Surrogate-model predictions

With ML-r2SCAN+rVV10, we obtain for rhombohedral LiPb(10-11) on a tetragonal Zr₃GeO₈(001) substrate (remark: this method failed a lab check: work of separation) a W_sep of 1.51 J m⁻².

Calculations on P63/m Nb3Se4(10-10) on I4/mcm Nb5Ge3(110) with ML-r2SCAN+rVV10 yield a W_sep of 2.1 J m⁻².